Crystal  Symmetry  Case  Theory  Work function [eV]
Mg3Cu2Ga9  Immm  (031) surface  ML-r2SCAN meta-GGA  4.13
Ti2TaO3  Immm  (130) surface  ML-r2SCAN meta-GGA  2.99
RhCa$_{2}$Ba$_{2}$  C2/m, monoclinic  (100) slab  ML-r2SCAN+rVV10  2.51
Fe$_{7}$Mn$_{2}$Sc$_{3}$  Pbcn, orthorhombic  (001) slab  ML-r2SCAN meta-GGA  3.55